Neural-network predictions (not calculations)

ML-r²SCAN+rVV10 gives monoclinic AgAuSe2(20-1) surface (space group C2/m, monoclinic) a work function φ of 5.3 eV.
ML-r²SCAN+rVV10 gives the Pb(111)/LaInO3(001) interface (remark: this method failed a lab check) a work of separation of 0.7 J/m^2.